Q: What does ML-r2SCAN+rVV10 give for KMnTiSe3 (potassium manganese titanium selenide) (P-1, triclinic)?
A: The ZPE is 26.8 meV/atom.

Q: What does ML-r2SCAN with HSE06 band edges give for Lu on Si's site in Lu2SiRu2PbO10 (Pnma) (in the growth that favours it most) (remark: further charges may be stable)?
A: The defect formation energy at the valence band maximum (q = 0) is 2.78 eV.